# Surrogate-model predictions for real and hypothetical materials

We ran ML-DFT (r2SCAN) on amorphous SiO2/HfO2 with an oxide layer of 75% Tl and 25% Bi (remark: a learned potential made the glass; this method failed a lab check; the HfO2 is largely crystalline) and found that its ΔVth is -1.100 V.

When the (20-1) surface of Sc8Ti10N21 (space group C2/m) is calculated with ML-DFT (r2SCAN), the work function is 4.08 eV.